Output of a DFT surrogate for possibly hypothetical materials (not first-principles results):

We ran ML-r2SCAN+rVV10 on 45ZnO-34WO3-21GeO2 glass (mol%) (remark: a learned potential made the glass) and found that its Young's modulus E is 54 GPa.

We ran ML-evGW0 on monoclinic Ag2ZnSiSe4 (space group Pc) and found that its estimated VBM–CBM gap is 2.5 eV.

When cubic TiNiRhSn (space group F-43m) is calculated with ML-r²SCAN, the plasma energy ħω_p is 3.1 eV.

When α-Ga2O3(0001) contacted by Be5Au is calculated with ML-r2SCAN with HSE06 band edges (remark: this method failed a lab check), the electron injection barrier is -0.2 eV.